## Tl2HgF5 (C2/c)
ML-DFT-r2SCAN results
atomisation energy per atom: 2.96 eV atom⁻¹

## Y5Ge3N4 (P4/mbm)
ML-r2SCAN+rVV10 results
atomisation energy per atom: 5.89 eV atom⁻¹